Surrogate-model predictions

Task: estimate the ML-r2SCAN+rVV10 result for a TiSi₂(001) (Fddd)/cubic TbN(100) stack (remark: this method failed a lab check: work of separation).
Answer: interfacial work of separation 1.97 J m⁻²

Q: What does ML-r2SCAN+rVV10 give for an orthorhombic Mo₂C(010)/tetragonal W₂B(211) stack?
A: The interfacial work of separation is 5.29 J m⁻².

Task: estimate the ML-r2SCAN+rVV10 result for Ni(111) on B-terminated MgB₂(101̄4) (remark: this method has passed no lab check, and failed one on pairs that react).
Answer: interfacial work of separation 3.18 J m⁻²

Q: What does ML-r2SCAN+rVV10 give for a tetragonal Ti₄O₅(001)/trigonal SiO₂(101̄1) stack (remark: this method failed a lab check: work of separation)?
A: The interfacial work of separation is 2.54 J m⁻².

Q: What does ML-r2SCAN+rVV10 give for a cubic GaN(110)/cubic ScNiBi(110) stack?
A: The interfacial work of separation is 1.96 J m⁻².

Q: What does ML-r2SCAN+rVV10 give for a hexagonal ScB₂(101̄1)/hexagonal SrCuAs(101̄0) stack (remark: this method failed a lab check: work of separation)?
A: The interfacial work of separation is 1.51 J m⁻².

Task: estimate the ML-r2SCAN+rVV10 result for an orthorhombic BaB₂Se₆(001)/rhombohedral BaTiO₃(112̄0) stack.
Answer: interfacial work of separation 0.5 J m⁻²

Q: What does ML-r2SCAN+rVV10 give for P63/mmc La(0001) on Fm-3m NaCl(100) (remark: this method failed a lab check: work of separation)?
A: The interfacial work of separation is 0.3 J m⁻².